NbCrRuZn [F-43m, cubic] by ML-DFT-r2SCAN -> interband ε_2 at 5 eV 10.0
Ba2Al [I4/mmm, tetragonal] by ML-r²SCAN+rVV10 -> interband ε_2 at 5 eV 2.76
BaY2Sn2 [P4/mbm, tetragonal] by ML-DFT-r2SCAN -> interband ε_2 at 5 eV 7.32
BaMg2Cd4 [I4/mmm, tetragonal] by ML-DFT-r2SCAN -> interband ε_2 at 5 eV 2.10
Mg3Ni2Al [P4/mmm, tetragonal] by ML-DFT-r2SCAN -> interband ε_2 at 5 eV 4.12
Mg2Pd3Sb [R-3m, rhombohedral] by ML-DFT-r2SCAN -> interband ε_2 at 5 eV 5.45
Mg2ScPd3 [P4/mmm, tetragonal] by ML-DFT-r2SCAN -> interband ε_2 at 5 eV 6.71
Mg4PdAg [P4/mmm, tetragonal] by ML-DFT-r2SCAN -> interband ε_2 at 5 eV 2.29
Ta2GeZr [R3m, rhombohedral] by ML-DFT-r2SCAN -> interband ε_2 at 5 eV 11.3
Ba3LaIn4 [P4/mmm] by ML-DFT-r2SCAN -> interband ε_2 at 5 eV 4.34
Mn3Si4NiIr3 [P6/mmm] by ML-DFT-r2SCAN -> interband ε_2 at 5 eV 8.9
Nb6SnPb3Se12 [Im-3m] by ML-r²SCAN+rVV10 -> interband ε_2 at 5 eV 11.3
HfMgS2 [P63/mmc, hexagonal] by ML-DFT-r2SCAN -> interband ε_2 at 5 eV 5.61
SrP5 [Pnma] by ML-DFT-r2SCAN -> interband ε_2 at 5 eV 12.0
VRhIrZn [Pmm2, orthorhombic] by ML-DFT-r2SCAN -> interband ε_2 at 5 eV 8.7
Hf3WN4 [Pm-3m] by ML-DFT-r2SCAN -> interband ε_2 at 5 eV 3.01
Li6La4AgRu5 [Fmm2, orthorhombic] by ML-DFT-r2SCAN -> interband ε_2 at 5 eV 5.71
Sc3Zn4Al2 [C2/m, monoclinic] by ML-DFT-r2SCAN -> interband ε_2 at 5 eV 11.5
ScCu2Au [Pmmn] by ML-DFT-r2SCAN -> interband ε_2 at 5 eV 8.8
Hf3NiC [Cmcm, orthorhombic] by ML-DFT-r2SCAN -> interband ε_2 at 5 eV 9.3
CaZn2 [Fd-3m] by ML-DFT-r2SCAN -> interband ε_2 at 5 eV 5.02
WRuOs6 [P-6m2, hexagonal] by ML-DFT-r2SCAN -> interband ε_2 at 5 eV 15.8
BaLa2YRu [P4/mmm, tetragonal] by ML-DFT-r2SCAN -> interband ε_2 at 5 eV 3.89
Ti3Zn3CuMo3Au2 [P4/mmm, tetragonal] by ML-DFT-r2SCAN -> interband ε_2 at 5 eV 9.0
Ba5ZnAl2 [Pbam, orthorhombic] by ML-DFT-r2SCAN -> interband ε_2 at 5 eV 3.20
O2PdSb4Ge3 [P-4m2, tetragonal] by ML-DFT-r2SCAN -> interband ε_2 at 5 eV 6.92
Ti6NbNi5 [Cmmm, orthorhombic] by ML-DFT-r2SCAN -> interband ε_2 at 5 eV 9.8
PdCu2Au [Pmmn] by ML-DFT-r2SCAN -> interband ε_2 at 5 eV 5.21
TiIn2Cu2Sb2Rh [Fmmm] by ML-DFT-r2SCAN -> interband ε_2 at 5 eV 8.46
MgPt5P [P4/mmm] by ML-DFT-r2SCAN -> interband ε_2 at 5 eV 6.67
HfRu3Si [Pm-3m, cubic] by ML-DFT-r2SCAN -> interband ε_2 at 5 eV 13.7
Sr8NiRh2 [Fmm2, orthorhombic] by ML-r²SCAN+rVV10 -> interband ε_2 at 5 eV 1.88